Estimated by a model fitted to DFT

- bixbyite In2O3 (Ia-3, #206), Se_O-Si_In associate: surrogate HSE06 hybrid DFT (remark: shallow levels aren't counted) trap depth Ec − Et (+/3+) 1.38 eV